Source of all values: a machine-learned model estimating the named method's output, not calculations or measurements. Some random noise has been added.

At the surrogate HSE06 level, the Eb (neutral pair from neutral constituents, energy cost of separating the pair) for a vacancy of As next to Au on Ga's site in CuAu-I ordered InGaAs2 (P-4m2, an ordered alloy) is 1.3 eV.
Surrogate r2SCAN | ScGa (relaxed from COD 2310243) on SiGe(001) with the carbon-on-Si substitution at the interface (remark: an idealized interface) | minimum segregation energy (interface minus semiconductor interior, at the most favourable site) | about -0.1 eV
Applied to the H_As-Ga_B complex in zinc-blende BAs, surrogate HSE06 gives the association energy (energy released on pairing) for neutral defects as about 1.45 eV.
Surrogate HSE06 puts the pair binding energy for neutral pair from neutral constituents (positive if bound) for a defect pair of substitutional vanadium and an interstitial S atom in Si-I at 2.11 eV.
For reference, the surrogate r2SCAN interface segregation energy (lowest-energy interface site minus semiconductor bulk site) for magnesium substituting for Si at the interface of Ta<sub>5</sub>Si<sub>3</sub> (relaxed from COD 1528331) on Si(111) (remark: an idealized interface) is -2.5 eV.
The surrogate HSE06 number for the binding energy (positive if they attract) (between neutral defects) of a nearest-neighbor N_i–Y_Si pair in zircon (ZrSiO4) is 2.6 eV.
For a defect pair of Mo on a lattice site and interstitial Mo (Mo$_\text{Ge}$–Mo$_\text{i}$) in α-germanium, the pair binding energy for neutral defects (positive if bound) expected from surrogate HSE06 is 2.27 eV.
The predicted binding energy of the complex (neutral pair from neutral constituents, positive = bound) for a Ru_{Si}-B_{i} pair in Si, using surrogate HSE06, is 2.40 eV.
According to surrogate r2SCAN, the segregation energy per atom (most stable interface position minus a position inside the semiconductor) for silicon at a site normally held by Ge at the interface of Cd (hcp) on Ge(001) (remark: an idealized interface) equals 0.19 eV.
System: the (P_O + Ag_i) complex in tetragonal SnO; functional: surrogate HSE06; binding energy (positive if they attract) (between neutral defects): about 1.56 eV.
For reference, the surrogate HSE06 total cluster binding energy for a monovacancy with one Se and two Ga substituted in its first shell in diamond-cubic germanium (Fd3̄m, no. 227) (remark: all defects neutral) is 3.6 eV.
We report the surrogate r2SCAN relaxed work of separation for Cr(110) deposited over 13.1 boron atoms per square nanometre on YOF(0001) (rhombohedral oxyfluoride structure) (remark: not checked against measurements) as about 0.0 J m⁻².
